Learned estimates of DFT results for real and hypothetical materials (not first-principles results):

When (Nb,Ta)Ox-inserted amorphous SiO2/HfO2 (inserted cations: 75% Nb, 25% Ta) is calculated with ML-r²SCAN (remark: a learned potential made the glass; this method failed a lab check; the HfO2 is largely crystalline), the ΔVth is -0.232 V. When amorphous SiO2/HfO2 with an oxide layer of 75% Dy and 25% Ge is calculated with ML-r²SCAN (remark: a learned potential made the glass; this method failed a lab check; the HfO2 is largely crystalline), the ΔVth is -0.312 V. We ran ML-r²SCAN on (Tb,Sc)Ox-inserted amorphous SiO2/HfO2 (inserted cations: 75% Tb, 25% Sc) (remark: a learned potential made the glass; this method failed a lab check; the HfO2 is largely crystalline) and found that its ΔVth is -0.359 V. When (P,Cu)Ox-inserted amorphous SiO2/HfO2 (inserted cations: 50% P, 50% Cu) is calculated with ML-r²SCAN (remark: a learned potential made the glass; this method failed a lab check; the HfO2 is largely crystalline), the ΔVth is -0.568 V. We ran ML-r²SCAN on (Pa,Mg)Ox-inserted amorphous SiO2/HfO2 (inserted cations: 75% Pa, 25% Mg) (remark: a learned potential made the glass; this method failed a lab check; the HfO2 is largely crystalline) and found that its ΔVth is -0.195 V. When (Ac,Y)Ox-inserted amorphous SiO2/HfO2 (inserted cations: 75% Ac, 25% Y) is calculated with ML-r²SCAN (remark: a learned potential made the glass; this method failed a lab check; the HfO2 is largely crystalline), the ΔVth is -0.562 V. When (Ag,Tc)Ox-inserted amorphous SiO2/HfO2 (inserted cations: 50% Ag, 50% Tc) is calculated with ML-r²SCAN (remark: a learned potential made the glass; this method failed a lab check; the HfO2 is largely crystalline), the ΔVth is -0.639 V. We ran ML-r²SCAN on amorphous SiO2/HfO2 with an oxide layer of 50% Sn and 50% V (remark: a learned potential made the glass; this method failed a lab check; the HfO2 is largely crystalline) and found that its ΔVth is -0.144 V. When (Sr,Zr)Ox-inserted amorphous SiO2/HfO2 (inserted cations: 50% Sr, 50% Zr) is calculated with ML-r²SCAN (remark: a learned potential made the glass; this method failed a lab check; the HfO2 is largely crystalline), the ΔVth is -0.695 V. When (Sm,Bi)Ox-inserted amorphous SiO2/HfO2 (inserted cations: 75% Sm, 25% Bi) is calculated with ML-r²SCAN (remark: a learned potential made the glass; this method failed a lab check; the HfO2 is largely crystalline), the ΔVth is -0.601 V. We ran ML-r²SCAN on (Sn,Ta)Ox-inserted amorphous SiO2/HfO2 (inserted cations: 75% Sn, 25% Ta) (remark: a learned potential made the glass; this method failed a lab check; the HfO2 is largely crystalline) and found that its ΔVth is -0.092 V. We ran ML-r²SCAN on (P,Y)Ox-inserted amorphous SiO2/HfO2 (inserted cations: 75% P, 25% Y) (remark: a learned potential made the glass; this method failed a lab check; the HfO2 is largely crystalline) and found that its ΔVth is -0.414 V.